Estimates from a network trained on simulations.

When Fe(O2)F2 [P-1] (at 300 K) is calculated with ML-r2SCAN+U, the tunnelling percent of conductivity is 13.4.